Surrogate-model predictions

compound, case, functional, remark, result
corundum (Al2O3), C replacing an Al atom beside Be substituting for Al, surrogate HSE06, shallow levels aren't counted, +3/+2 thermodynamic level (from VBM) 0.04 eV
ferroelectric orthorhombic HfO2, nearest-neighbor pair of a N atom at an interstitial site and a Mn_Hf substitution, ML-predicted HSE06, shallow levels aren't counted, energy of the -1/-2 transition below the conduction band bottom 3.07 eV